Estimates, from a fitted model

ML-estimated band-gap energy [eV]
I2 Ir8 O11 | 1.31
intermetallic Ce₃Bi₄Pd₂.₉₉Ni₀.₀₁ | 0.09
CrO3Ti | 0.98
monoclinic ordered Mg₀.₅Cd₀.₅Te (Cm) | 2.37
KCl0.2Br0.8 | 7.20
Bi3 Mg2 Sb3 Se14 | 0.79
As1 Bi1 O8 W2 | 2.87
iron nickel sulfide (Fe₆Ni₃S₈) | 0.41
rubidium silver bismuth chloride (Rb₂AgBiCl₆) | 2.67
As2 S6 Zr1 | 1.92
C₀.₇₅N₀.₂₅ | 2.83
calcium gadolinium cobalt oxide (CaGdCoO₄) | 2.44
SnTe₁.₆₂Se₀.₃₈ | 0.42
BaS2O6F2 | 8.32
lutetium molybdenum sulfide (Lu₂Mo₂S₇) | 1.08
Ca0.95Ba0.05Cd2Sb2 (P-3m1) | 0.50
Ge3 Mg2 O8 | 5.28
B1 O12 Sr3 V3 | 3.01
GeSe0.25S1.75 | 2.98
sodium hafnium nitride (NaHf₂N₃) | 2.69
N1 O5 Rb1 Ti1 | 3.18
Bi₄ClI₂.₈Br₀.₂O₄ | 1.82
rubidium bismuth chloride (RbBiCl₄) | 3.50
ZrS₂.₃Se₀.₇ | 1.74